1. a-Pt-P-Ti (21 at.% P and 5 at.% Ti, balance Pt): ML-r2SCAN meta-GGA (remark: a learned potential made the glass) per-atom formation energy -0.42 eV per atom